Neural-network predictions for materials that may not exist.

Formula	Space group	Method	Result
InCrSe₂	R3m	ML-r2SCAN	interband ε2 (0.5 eV) 2.00
InGa₂Ag₂Pd₉	Cmmm	ML-r2SCAN	mean interband ε2 from 800 to 2500 nm 39.2
Fm-3m Pt(111) on P-62m TaN(10-10)	-	ML-r2SCAN+rVV10	contact potential 1.99 eV
TiNiAl	Pnma	ML-r2SCAN	permittivity at 633 nm (ε1) 0.2